Formula, Symmetry, System, Method, Remark, Result
LiPaU₂S₄, P2/m, -, ML-r2SCAN meta-GGA, -, plasma energy ħω_p 1.97 eV
MnAl₂O₄, R3̄, (112̄0)-oriented surface, ML-r²SCAN+U, -, IP 5.51 eV
Al28C2Pt41, P-3, "neutral Al vacancy, Al-rich", ML-r2SCAN meta-GGA, -, formation energy 2.09 eV
Ca3Sn2O7, Cmc21, -, ML-r2SCAN meta-GGA, -, "isotropic average of the lattice thermal conductivity tensor at 300 K without isotopic disorder (phonon Boltzmann equation, r2SCAN meta-GGA) 5.1 W m⁻¹ K⁻¹"
HoRhO3, P21/m, -, ML-r²SCAN+U, -, shear modulus of elasticity 74 GPa
ErSb on top of In₂AsP(001), -, -, ML-r²SCAN with HSE06 band edges, this method failed a lab check; 4f levels left out, n-type SBH -0.15 eV
Ti7AsN8, Fm-3m, "Ti and As on each other's sites, charge: 0", ML-r2SCAN meta-GGA, -, site-exchange energy for two neighboring atoms -0.06 eV
amorphous Si₀.₇₄B₀.₀₉N₀.₁₇ (2.483 g/cc), -, -, ML-r2SCAN meta-GGA, a learned potential made the glass, static relative permittivity εr 17.6
anti-Ruddlesden–Popper Ca₄Bi₂O, -, Hᵢ, "an ML model of the study of a defect (r²SCAN+rVV10, against HSE06's band edges)", further charges may be stable, "defect formation energy E_f (EF at midgap, most favorable chemical potentials) 1.19 eV"
Li₂Zn₂O₃, P2₁/c, -, "ML-HSE06, on the structure from r²SCAN", -, ε∞ (HSE06) 3.36
amorphous Hf₀.₉₆Si₀.₀₄O₂, -, -, ML-r²SCAN+rVV10, a learned potential made the glass, formation energy per atom -3.70 eV per atom
Ba₂BiWO₆, P2₁/c, -, ML-r2SCAN meta-GGA, -, average electron effective mass 1.01 m_0
Na2Bi3Ga5, Cmc21, "neutral Na vacancy, Na-rich", ML-r2SCAN meta-GGA, -, formation energy 1.11 eV
TaMo2O6, P42/mnm, -, ML-r2SCAN meta-GGA, -, predicted energy band gap 0.00 eV
Ca₅PdO₆, C2/m, -, ML-r2SCAN meta-GGA, -, formation enthalpy -2.73 eV per atom
Ti3Zn16CrNi4, P4/nmm, -, ML-r2SCAN meta-GGA, -, bulk elastic modulus 121 GPa
Sr6SeSO4, C2, (110) surface, ML-r²SCAN+rVV10, -, surface energy per unit area 0.89 J/m²
Y₂ScAlPo₆, R3, -, ML-r2SCAN meta-GGA, -, formation enthalpy -0.99 eV per atom
V₂Ga₃, Fdd2, "neutral v_{V}, under vanadium-rich conditions", ML-r2SCAN meta-GGA, -, formation energy 1.15 eV
Pt(001) on CaO(001) (rock salt structure), -, -, ML-r²SCAN+rVV10 with HSE06 band edges, -, n-type SBH 3.09 eV
CaTiIrSi₂, I4̄m2, -, ML-r2SCAN meta-GGA, -, shear modulus of elasticity 66 GPa
RbV₄Ag₃Se₈O₃₂, R3̄, "(101̄1)-oriented surface, from the bulk band edges", ML-r²SCAN+U, -, IP 6.60 eV
Sr₃MgTe₄, Cmmm, -, ML-r²SCAN+rVV10, -, average electron effective mass 0.38 m_0
Ga(010)/NaF(110) interface, -, -, ML-r²SCAN+rVV10, this method failed a lab check, interfacial work of separation 0.50 J/m²
Li7MgSi8O7N9, P1, -, ML-r²SCAN+rVV10, -, average electron effective mass 0.58 m_0
Cs3AgCu2Te2S, Cmcm, (130) surface, ML-r²SCAN+rVV10, -, IP 3.64 eV
RuPt2, P63/mmc, (10-10) surface, ML-r2SCAN meta-GGA, -, DFT-r2SCAN CO adsorption energy -2.07 eV
GaSb/Al0.625Ga0.375As0.4375Sb0.5625 on In0.0625Al0.4375Ga0.5As0.5Sb0.5(001), -, -, ML-HSE06 with spin–orbit coupling, this method failed a lab check, Ev(GaSb) - Ev(Al₀.₆₂₅Ga₀.₃₇₅As₀.₄₃₇₅Sb₀.₅₆₂₅) 0.69 eV
GeSi, F4̄3m, "B_{Ge}, at the chemical potential limit most favorable to the defect", ML-r²SCAN with HSE06 band edges, further charges may be stable, E_form (EF at midgap) 0.63 eV
SnTb₂Ni₄, P2/m, -, ML-HSE06 hybrid DFT, 4f levels left out, predicted energy band gap 0.00 eV
"Cd₀.₆₈₇₅Hg₀.₃₁₂₅S/ZnSe₀.₅₆₂₅S₀.₄₃₇₅ heterojunction, coherently strained to (001)-oriented GaAs", -, -, ML-HSE06 with spin–orbit coupling, this method failed a lab check, Ev(Hg₀.₃₁₂₅Cd₀.₆₈₇₅S) - Ev(ZnS₀.₄₃₇₅Se₀.₅₆₂₅) -0.14 eV
CaPd6Ag, R-3m, (10-14) surface, ML-r2SCAN meta-GGA, -, vacuum work function 4.32 eV